* amorphous Al44Mg34Ta22 oxide: an ML model of a learned potential density 4.57 g/cm³